Estimated by a model fitted to DFT

Calculations on tetragonal BAsO₄(100) deposited on tetragonal BaAu₂O₄(112) with ML-r2SCAN+rVV10 yield an interfacial work of separation of 1.63 J/m2.
Calculations on P6/mmm YB2(10-11) on Im-3m W(110) with ML-r2SCAN+rVV10 yield an interfacial work of separation of 3.88 J/m2.
Calculations on Immm Nb3B4(001) on Fm-3m BaF2(111) with ML-r2SCAN+rVV10 (remark: this method failed a lab check: work of separation) yield an interfacial work of separation of 0.79 J/m2.
With ML-r2SCAN+rVV10, we obtain for F-43m GaAs(110) on I-42d MgSiAs2(001) an interfacial work of separation of 1.19 J/m2.
With ML-r2SCAN+rVV10, we obtain for monoclinic TaSb₂(201̄) deposited on cubic Ca(100) an interfacial work of separation of 1.87 J/m2.
With ML-r2SCAN+rVV10, we obtain for Ibam Ba2ZnBi2(110) on P42/mnm TiO2(110) an interfacial work of separation of 0.83 J/m2.
With ML-r2SCAN+rVV10, we obtain for hexagonal Lu(101̄1) deposited on tetragonal OsAl₂(101) (remark: this method failed a lab check: work of separation) an interfacial work of separation of 3.44 J/m2.
Calculations on cubic VRh₃(110) deposited on cubic TaC(100) with ML-r2SCAN+rVV10 yield an interfacial work of separation of 3.35 J/m2.
With ML-r2SCAN+rVV10, we obtain for cubic YRh₂(110) deposited on cubic YNiSb(110) (remark: this method failed a lab check: work of separation) an interfacial work of separation of 2.77 J/m2.
With ML-r2SCAN+rVV10, we obtain for hexagonal Zn(0001) deposited on tetragonal LaCuOSe(101) (remark: this method failed a lab check: work of separation) an interfacial work of separation of 0.78 J/m2.
With ML-r2SCAN+rVV10, we obtain for I4/mmm NbPd3(101) on Imm2 Cu2GeTe3(010) an interfacial work of separation of 2.6 J/m2.
Calculations on cubic Ti₃AlC(111) deposited on hexagonal AlTi₄N₃(0001) with ML-r2SCAN+rVV10 yield an interfacial work of separation of 5.8 J/m2.
Calculations on cubic Cu(110) deposited on cubic CoO(100) with ML-r2SCAN+rVV10 (remark: this method failed a lab check: work of separation) yield an interfacial work of separation of 1.37 J/m2.
With ML-r2SCAN+rVV10, we obtain for cubic BN(110) deposited on trigonal PbSb₂O₆(101̄2) an interfacial work of separation of 1.41 J/m2.
Calculations on I4/mcm BaTe2(101) on R-3m Ba2NF(01-12) with ML-r2SCAN+rVV10 yield an interfacial work of separation of 0.75 J/m2.
Calculations on hexagonal YCu₅(0001) deposited on orthorhombic V₂C(010) with ML-r2SCAN+rVV10 yield an interfacial work of separation of 3.57 J/m2.